A fitted model's guesses for materials that may not exist (not first-principles results)

ML-DFT-HSE06 predicts that ZrF4 (space group I41/amd) has a predicted bandgap of 7.90 eV.